{"compound": "hexagonal LaAu3Zn2", "space_group": "P6/mmm", "method": "ML-r²SCAN", "reflectance (450 nm) [%]": 49}
{"compound": "Na5Co3", "space_group": "Aea2", "method": "ML-r²SCAN", "spin polarisation of current [%]": 36}
{"compound": "orthorhombic Ba2ZnMo3", "space_group": "Fmmm", "method": "ML-r²SCAN", "interband ε2 (5 eV)": 5.4}
{"compound": "orthorhombic LiBa2Br5", "space_group": "Immm", "method": "ML-r2SCAN+rVV10 shifted to the HSE06 gap", "birefringence at 589 nm": 0.03}